Values estimated by a neural network for possibly hypothetical materials

ML-r2SCAN meta-GGA gives RbNaCoMnSe3 (space group Cm) a largest on-site spin moment (sphere-integrated) of 4.0 Bohr magnetons.

ML-r2SCAN+U predicts that cobalt zirconium tantalum oxide (CoZrTaO6) (space group P4_2nm) has a largest on-site spin moment (sphere-integrated) of 2.5 Bohr magnetons.

ML-r2SCAN meta-GGA predicts that intermetallic Cr3Fe2CuPt2 (space group Cmm2) has a largest on-site spin moment (sphere-integrated) of 3.1 Bohr magnetons.

ML-r2SCAN meta-GGA gives intermetallic Cr3Ni3Pt2Au (space group P4mm) a largest on-site spin moment (sphere-integrated) of 3.0 Bohr magnetons.

ML-r2SCAN+U predicts that Mn2TeO3 (space group C2/c) has a largest on-site spin moment (sphere-integrated) of 3.9 Bohr magnetons.

ML-r2SCAN+U predicts that manganese iron fluoride (MnFeF5) (space group Cm) has a largest on-site spin moment (sphere-integrated) of 4.2 Bohr magnetons.

ML-r2SCAN meta-GGA predicts that BaMn(NdO3)2 (space group R-3) (remark: 4f moments left out) has a largest on-site spin moment (sphere-integrated) of 2.6 Bohr magnetons.

ML-r2SCAN meta-GGA gives bismuth nickel selenide (BiNiSe) (space group Pmn2_1) a largest on-site spin moment (sphere-integrated) of 0.5 Bohr magnetons.